Neural-network predictions (not calculations).

Within ML-DFT (r2SCAN), Ba2Ra4Sc3In3O12 [P-4m2] (at 300 K) is found to have an isotopically pure lattice thermal conductivity of 1.70 W/(m K).
Co$_{5}$Sr$_{2}$Ba$_{3}$O$_{10}$ [Cmcm] (T = 300 K) was studied in ML-DFT (r2SCAN), where its isotopically pure lattice thermal conductivity equals 2.00 W/(m K).
Within ML-DFT (r2SCAN), NbNdO$_{4}$ [C2/c] (T = 300 K) is found to have an isotopically pure lattice thermal conductivity of 3.6 W/(m K).
Within ML-r²SCAN+rVV10, AgCu$_{6}$Sc$_{3}$Li$_{2}$S$_{9}$ [P$\bar{1}$] (T = 300 K) is found to have an isotopically pure lattice thermal conductivity of 0.94 W/(m K).